Approximate values: calculated results with some random noise added.

Method: approximate hybrid DFT (HSE06); property: metastable (+1/0) level's depth below the conduction band minimum; structure: a Mg–H defect pair (Mg_Ti–Hᵢ) in anatase (O₂Ti) (remark: the host may rearrange around Mg_Ti–H_i(+1)); value: 2.86 eV.
The entry for an Al–O defect pair (Al_Si–Oᵢ) in Si records the approximate hybrid DFT (HSE06) metastable (0/−1) level's depth below the conduction band minimum as about 1.22 eV.
As for a Hf–vacancy defect pair (Hf_Ga–V_Ga) in β-Ga₂O₃ (C2/m, #12) (remark: Hf_Ga–v_Ga can rearrange into a lower defect), the metastable (−1/−2) level's depth below the conduction band minimum with approximate hybrid DFT (HSE06) comes out at 2.4 eV.
When a Hf–H defect pair (Hf_Al–Hᵢ) in theta-Al₂O₃ is treated with approximate hybrid DFT (HSE06), the metastable (+1/0) level's depth below the conduction band minimum is about 4.18 eV.
The approximate hybrid DFT (HSE06) metastable (+1/0) level's depth below the conduction band minimum for a La–La defect pair (La_Zr–La_Zr) in zircon (O₄SiZr) is 6.32 eV.
The approximate hybrid DFT (HSE06) result for the metastable (+1/0) level's depth below the conduction band minimum of a H–O defect pair (Hᵢ–Oᵢ) in monoclinic Ga₂O₃ (remark: the host may rearrange around H_i–O_i(0)) is about 1.26 eV.
Using approximate hybrid DFT (HSE06), we find that the metastable (−1/−2) level's depth below the conduction band minimum for a La–Y defect pair (La_Zr–Y_Zr) in monoclinic O₂Zr (P2₁/c, #14) is about 3.94 eV.
The approximate hybrid DFT (HSE06) number for the metastable (−1/−2) level's depth below the conduction band minimum of a vacancy–vacancy defect pair (V_Ge–V_Ge) in Ge is about 0.3 eV.
In approximate hybrid DFT (HSE06), the metastable (−3/−4) level's depth below the conduction band minimum associated with an Al–Ga defect pair (Al_Hf–Ga_Hf) in monoclinic HfO₄Zr (Pc, #7, an ordered alloy) (remark: some electrons of Al_Hf–Ga_Hf(-4) may be the host's own; Al_Hf–Ga_Hf(-4) may not be converged) is 0.60 eV.
With approximate hybrid DFT (HSE06), the metastable (0/−1) level's depth below the conduction band minimum for a N–vacancy defect pair (N_O–V_O) in zircon-type HfO₄Si is 3.43 eV.
Result for N on O's site next to a vacancy of O in bixbyite In2O3 (Ia-3), approximate hybrid DFT (HSE06) level, metastable (+3/+2) level's depth below the conduction band minimum: 1.77 eV.
Going by approximate hybrid DFT (HSE06), the metastable (0/−1) level's depth below the conduction band minimum for a Si–Si defect pair (Si_Hf–Si_Hf) in monoclinic HfO₄Zr (Pc, #7, an ordered alloy) should be about -0.1 eV.
Approximate hybrid DFT (HSE06) puts the metastable (−2/−3) level's depth below the conduction band minimum for a Hf–vacancy defect pair (Hf_Ge–V_Ge) in α-quartz GeO₂ (P3₁21, #152) (remark: Hf_Ge–v_Ge(-2) can rearrange into a lower defect) at about 0.79 eV.
Note that the approximate hybrid DFT (HSE06) metastable (−1/−2) level's depth below the conduction band minimum for a F–H defect pair (Fᵢ–Hᵢ) in cubic CaF₂ is 3.41 eV.
The approximate hybrid DFT (HSE06) number for the metastable (+2/+1) level's depth below the conduction band minimum of a W–O defect pair (W_In–Oᵢ) in bixbyite In₂O₃ is about 1.50 eV.
Q: What is the approximate hybrid DFT (HSE06) metastable (+6/+5) level's depth below the conduction band minimum for a F–N defect pair (F_O–N_O) in tetragonal GeO₂ (remark: F_O–N_O(+6) may not be converged; the host may rearrange around F_O–N_O(+6))? A: 3.82 eV.
The approximate hybrid DFT (HSE06) functional places the metastable (+3/+2) level's depth below the conduction band minimum for a Zr–vacancy defect pair (Zr_Ga–V_O) in monoclinic Ga₂O₃ (remark: Zr_Ga–v_O(+3) has rearranged away from the named sites) at about 0.20 eV.
